Estimates, from a fitted model

For each compound: ML-estimated bandgap [eV]; ML-estimated mean atomic volume [Å^3]; ML-estimated temperature of fusion [K]; ML-estimated Young's modulus [gigapascals]
LaMnP0.92Nb0.08O | 0.90 17.65 1700 91
tetragonal CeFe₀.₂₅In₀.₇₅PN (P4/nmm) | 0.83 18.98 1600 121
Zn$_{0.4}$Fe$_{2.6}$O$_4$ | 1.93 10.56 1700 174
TiScO$_3$ | 1.47 10.75 2300 200
Hg$_{0.9}$Mg$_{0.1}$S | 1.32 24.5 1000 39.2
CsInO2 | 3.49 19.82 1600 69
Cr$_{1.72}$Sb$_{0.28}$Te$_{1.7}$S$_{1.3}$ | 0.49 21.8 1200 67
CoYPO$_5$ | 3.88 11.71 1700 140